Machine-learning estimates, not calculations

tetragonal ZrO2, +1 state of I_O bound to a nearest-neighbour O vacancy by ML-predicted r2SCAN → migration barrier 3.68 eV
diamond cubic Si, extra, interstitial Mn atom beside a H atom at an interstitial site by surrogate HSE06 → neutral binding energy 2.22 eV
zinc-blende CdTe, Cd-site W with an adjacent Cd vacancy [-2] by surrogate r2SCAN → hopping barrier for long-range diffusion 1.59 eV
rutile GeO2 (P42/mnm), N on O's site next to P on O's site by surrogate HSE06 → pair binding energy at total charge -2 -0.26 eV